Estimated by a model fitted to DFT

Compound  Space group  System  Theory  Result
α-Al2O3  -  Al monovacancy as a nearest neighbour of Fe on the Al sublattice  surrogate HSE06  binding energy for E_F pinned at the valence band's top -0.82 eV
alpha-GaN  -  empty Ga lattice site as a nearest neighbour of Hf at a site normally held by Ga  ML-HSE06  pair binding energy at total charge -2 1.88 eV
diamond cubic Si  Fd-3m  Co_i defect immediately neighbouring the Te_Si substitutional defect  ML-estimated HSE06  binding energy (positive if they attract) (Te_Si(+1) + Co_i(+1) → Te_Si–Co_i(+2)) -0.22 eV
4H-SiC  -  interstitial Mn and a single As atom replacing Si on neighbouring sites  ML-HSE06  binding energy (attraction positive) for As_Si(+1) + Mn_i(0) → As_Si–Mn_i(+1) 0.13 eV
cubic Y2O3  Ia-3  La_Y-Si_Y pair  ML-predicted HSE06  binding energy of the pair in charge state +2 0.29 eV
α-quartz GeO2  -  Mn-on-Ge substitution paired with Fe substituting for Ge at nearest-neighbour distance  estimated HSE06  neutral-state association energy 0.53 eV
β-Ga2O3  -  single Ti atom replacing Ga with Nb occupying one Ga site as its nearest neighbour  surrogate HSE06  reaction energy gain for Nb_Ga(0) + Ti_Ga(0) → Nb_Ga–Ti_Ga(0) 0.03 eV
HfZrO4  Pc  Cu on Zr's site next to Si on Hf's site, an ordered alloy  surrogate HSE06  energy released by the reaction Cu_Zr(0) + Si_Hf(+1) → Cu_Zr–Si_Hf(+1) 0.85 eV